Estimated by a model fitted to DFT

Fe on Al's site next to a vacancy of Al in α-Al2O3 was studied in surrogate HSE06 (remark: shallow levels aren't counted), where its ε(+1/0) referenced to the valence band edge equals 0.97 eV.